Machine-learning estimates, not calculations

Within ML-predicted r²SCAN+rVV10, Fm-3m Co2FeAl(111) on P-3m1 AgScSe2(10-10) (remark: this method failed a lab check: work of separation) is found to have a work of separation per unit area of 2.3 J/m².

Pa-3 PdSb2(111) on F-43m AgI(111)B was studied in ML-predicted r²SCAN+rVV10 (remark: this method failed a lab check: work of separation), where its work of separation per unit area equals 1.2 J/m².

gallium arsenide (110) on titanium disulfide (0001) was studied in ML-predicted r²SCAN+rVV10, where its work of separation per unit area equals 0.3 J/m².

Within ML-predicted r²SCAN+rVV10, R-3m Sr2NI(11-20) on Fdd2 Au2O3(100) is found to have a work of separation per unit area of 2.3 J/m².

Within ML-predicted r²SCAN+rVV10, Fd-3m MgCu2(100) on Im-3m Cr(110) is found to have a work of separation per unit area of 3.2 J/m².

Within ML-predicted r²SCAN+rVV10, Pd$_{3}$Sn(100) on SrNbO$_{3}$(010) is found to have a work of separation per unit area of 2.7 J/m².

Co$_{2}$FeSi(110) on cadmium telluride (100) was studied in ML-predicted r²SCAN+rVV10 (remark: this method failed a lab check: work of separation), where its work of separation per unit area equals 1.4 J/m².

lead metaantimonate (10-12) on SrTiN$_{2}$(001) was studied in ML-predicted r²SCAN+rVV10, where its work of separation per unit area equals 1.5 J/m².

zirconium dodecaboride (100) on Ba$_{2}$OTe(001) was studied in ML-predicted r²SCAN+rVV10 (remark: this method failed a lab check: work of separation), where its work of separation per unit area equals 1.1 J/m².

Pm-3m KMgH3(100) on P41212 MgAs4(100) was studied in ML-predicted r²SCAN+rVV10, where its work of separation per unit area equals 0.5 J/m².

Within ML-predicted r²SCAN+rVV10, Im-3m Li(110) on Fm-3m Al(100) is found to have a work of separation per unit area of 1.8 J/m².

Within ML-predicted r²SCAN+rVV10, indium fluoride (10-14) on iron disilicide (010) is found to have a work of separation per unit area of 1.5 J/m².

Within ML-predicted r²SCAN+rVV10, Sb$_{2}$Te(0001) on silicon disulfide (100) (remark: this method failed a lab check: work of separation) is found to have a work of separation per unit area of 0.2 J/m².

Within ML-predicted r²SCAN+rVV10, CaAgAs(10-10) on SrMg$_{2}$N$_{2}$(0001) is found to have a work of separation per unit area of 1.2 J/m².

zirconium carbide (100) on TaRu(111) was studied in ML-predicted r²SCAN+rVV10, where its work of separation per unit area equals 3.3 J/m².

Within ML-predicted r²SCAN+rVV10, Fm-3m Pt(111) on Fm-3m Cs2TeCl6(110) (remark: this method failed a lab check: work of separation) is found to have a work of separation per unit area of 0.5 J/m².